ML-DFT-HSE06 gives CsKTe₅ [Cm] a predicted band gap of 0.76 eV.

ML-DFT-HSE06 predicts that Sr₂Ca₂MnFeNb₂O₁₁F [Cc] has a predicted band gap of 2.17 eV.

ML-DFT-HSE06 predicts that MgZn₂O₃ [P2₁/c] has a predicted band gap of 3.36 eV.

ML-DFT-HSE06 gives GaB₃O₆ [P6₃mc] a predicted band gap of 6.43 eV.

ML-DFT-HSE06 predicts that Cs3K2AuAs2 [R-3m] has a predicted band gap of 1.41 eV.

ML-DFT-HSE06 gives BeAlSiAs₃ [C2] a predicted band gap of 1.67 eV.

ML-GW (G0W0 from r²SCAN) predicts that Mg3Sn2O7 [Cmcm] has a predicted band gap of 4.73 eV.

ML-DFT-HSE06 gives NiWB₂O₇ [P1] a predicted band gap of 3.94 eV.

ML-DFT-HSE06 gives LiI₄Br₄F₇ [I4̄] a predicted band gap of 2.35 eV.

ML-DFT-HSE06 predicts that Al₄W₃Re₂O₂₁ [Pc] has a predicted band gap of 1.02 eV.

ML-DFT-HSE06 predicts that AgZn₂F₅ [Cmcm] has a predicted band gap of 3.60 eV.

ML-DFT-HSE06 gives Na₂ZnRhO₄ [P2/m] a predicted band gap of 0.98 eV.

ML-DFT-HSE06 predicts that La₃ZrCrPb₂O₁₁ [P1̄] has a predicted band gap of 2.27 eV.

ML-DFT-HSE06 gives C₁₈H₁₆ZnN₁₄O₂ [P1̄] a predicted band gap of 4.14 eV.

ML-DFT-HSE06 gives Ca₃FeZr₂O₉ [Cm] a predicted band gap of 1.99 eV.

ML-DFT-HSE06 gives La6Zn6H3N11 [Cm] a predicted band gap of 2.25 eV.